According to ML-r2SCAN with HSE06 band edges, C on As's site in IrAs3 (Im-3) (in the growth that favours it most) (remark: further charges may be stable) has a defect formation enthalpy with the Fermi energy at midgap of 3.22 eV. At the ML-r2SCAN and r2SCAN+rVV10 level, CdIBr (R-3m) shows an ε(0) of 8.2. According to ML-LDA, the (10-10) surface of Be3TaN3 (P-6m2) has an IP of 3.91 eV. According to ML-r2SCAN+rVV10, Ga(010) deposited on B-terminated Ta2B(001) (CuAl2 structure) (remark: this method failed a lab check) has a work of separation of 2.84 J/m².